Approximate values: calculated results with some random noise added.

Applied to F on O's site next to Nb on Hf's site in monoclinic HfO2 (P21/c), approximate r2SCAN gives the lowest energy found relative to the nearest-neighbour configuration for defects 3.73 Å apart in charge state +2 as 0.1 eV.
With exchange and correlation described by approximate HSE06, the metastable transition level ε(+2/+1) measured from the VBM for a defect pair of chlorine on the sulfur site and a hydrogen interstitial defect (Cl_{S}–H_{i}) in molybdenite (MoS2) (P63/mmc) is 1.03 eV.
Note on Ba on Hf's site next to Y on Hf's site in monoclinic HfO2 (P21/c) (remark: the host may rearrange around Ba_Hf–Y_Hf(+2); Ba_Hf–Y_Hf(0) has rearranged away from the named sites; the host may rearrange around Ba_Hf–Y_Hf(0)): transition level ε(+2/0) measured from the VBM with approximate r2SCAN is -0.64 eV.
When ZrSe2 on Mo0.75W0.25Te2 (remark: unreliable, as it has next to no gap) is treated with approximate r²SCAN+rVV10 with HSE06 band edges, the conduction band lineup (ZrSe2 measured from Mo0.75W0.25Te2) is about -1.2 eV.
